Estimates, from a fitted model

NiBS | ML-estimated fundamental gap | 0.76 eV
By comparison, the ML-estimated band-gap energy of Ba$_{2}$Fe$_{7}$HO$_{14}$ is 1.84 electron volts.
For comparison, ScH$_{3}$ has an ML-estimated band gap energy of 2.4 eV.
# ML-estimated bandgap of K$_{4}$Ga$_{4}$Si$_{19}$: 1.08 eV
At 300 K, Ca0.96Ba0.04O has an ML-estimated fundamental band gap of 6.1 electron volts.
Reminder to self: ML-estimated band gap of KPS$_{2}$O$_{8}$ = 7.05 electron-volts.
Students should remember that Sn$_{0.7}$Hg$_{0.3}$Nb$_{2}$O$_{6}$ has an ML-estimated bandgap of 2.09 eV.
Yes — the room-temperature ML-estimated energy gap of Cl6Pb4Se is 2.46 eV.